Surrogate-model predictions for real and hypothetical materials (not calculations):

| Formula | Functional | Interface energy per unit area [J m⁻²] |
|---|---|---|
| ZnTe (001) contacted by AuGa2 | ML-DFT (r2SCAN) | 0.6 |